Estimates for ideal, clean interfaces

Calculations on P63/mmc Zr(0001) on Pnma LaFeO3(110) with ML-estimated r²SCAN+rVV10 (remark: this method failed a lab check: work of separation) yield a work of separation per unit area of 3.16 J m⁻². With ML-estimated r²SCAN+rVV10, we obtain for tetragonal Nb₅Te₄(100) on a cubic BN(110) substrate (remark: this method failed a lab check: work of separation) a work of separation per unit area of 0.32 J m⁻². With ML-estimated r²SCAN+rVV10, we obtain for Pm-3n Mo3Si(100) on Pm-3n W(110) a work of separation per unit area of 5.7 J m⁻². With ML-estimated r²SCAN+rVV10, we obtain for cubic LaH₂(110) on a cubic SrHg(100) substrate a work of separation per unit area of 1.1 J m⁻². With ML-estimated r²SCAN+rVV10, we obtain for cubic YSe(100) on a tetragonal Ni₃P(100) substrate a work of separation per unit area of 2.4 J m⁻². Calculations on monoclinic TaSe₃(101̄) on a cubic RhSi(100) substrate with ML-estimated r²SCAN+rVV10 yield a work of separation per unit area of 0.56 J m⁻². With ML-estimated r²SCAN+rVV10, we obtain for tetragonal NbAs(001) on a hexagonal Pt₂Ge(101̄0) substrate a work of separation per unit area of 4.36 J m⁻². Calculations on chalcopyrite CaGeN₂(001) on a rhombohedral CaCN₂(011̄2) substrate with ML-estimated r²SCAN+rVV10 yield a work of separation per unit area of 1.08 J m⁻². With ML-estimated r²SCAN+rVV10, we obtain for Fm-3m K2S(111) on P-3m1 Mg3Sb2(0001) a work of separation per unit area of 0.81 J m⁻². With ML-estimated r²SCAN+rVV10, we obtain for tetragonal CuAu(110) on a B2 ErMg(111) substrate a work of separation per unit area of 3.01 J m⁻². Calculations on Fm-3m KCl(100) on Pnma PbCl2(100) with ML-estimated r²SCAN+rVV10 yield a work of separation per unit area of 0.19 J m⁻². Calculations on trigonal AgScSe₂(101̄2) on an orthorhombic YCuS₂(100) substrate with ML-estimated r²SCAN+rVV10 yield a work of separation per unit area of 0.83 J m⁻². Calculations on CoAl(110) on TiSi2(001) (C49 structure) with ML-estimated r²SCAN+rVV10 (remark: this method has passed no lab check, and failed one on pairs that react) yield an interface separation energy of 3.44 J m⁻². Calculations on Pm-3m ScAl3(110) on Fm-3m Al(110) with ML-estimated r²SCAN+rVV10 yield a work of separation per unit area of 2.84 J m⁻². Calculations on hexagonal Zn(0001) on a tetragonal W₂B(001) substrate with ML-estimated r²SCAN+rVV10 yield a work of separation per unit area of 3.49 J m⁻². With ML-estimated r²SCAN+rVV10, we obtain for hexagonal Co(101̄0) on a cubic LaSe(100) substrate a work of separation per unit area of 2.15 J m⁻². Calculations on cubic Ir(111) on a hexagonal PtSb(101̄0) substrate with ML-estimated r²SCAN+rVV10 yield a work of separation per unit area of 2.39 J m⁻². Calculations on corundum-type Mg₄Nb₂O₉(0001) on a rhombohedral CaCO₃(0001) substrate with ML-estimated r²SCAN+rVV10 yield a work of separation per unit area of 1.22 J m⁻². With ML-estimated r²SCAN+rVV10, we obtain for cubic NdSe(100) on a cubic LaMg₂(100) substrate a work of separation per unit area of 1.23 J m⁻². Calculations on hexagonal Ti₂AlC(0001) on a cubic HoTl(111) substrate with ML-estimated r²SCAN+rVV10 yield a work of separation per unit area of 2.93 J m⁻². With ML-estimated r²SCAN+rVV10, we obtain for hexagonal Tm(0001) on a tetragonal MnIr(112) substrate a work of separation per unit area of 3.92 J m⁻². With ML-estimated r²SCAN+rVV10, we obtain for oP₁₀-CrB₄(100) on a fcc Cu(110) substrate a work of separation per unit area of 3.78 J m⁻². Calculations on hexagonal Hf(0001) on a rhombohedral Sr₃P₂O₈(0001) substrate with ML-estimated r²SCAN+rVV10 (remark: this method failed a lab check: work of separation) yield a work of separation per unit area of 0.94 J m⁻². Calculations on hexagonal Pt₂B(0001) on a trigonal ZrTe₂(0001) substrate with ML-estimated r²SCAN+rVV10 yield a work of separation per unit area of 1.25 J m⁻².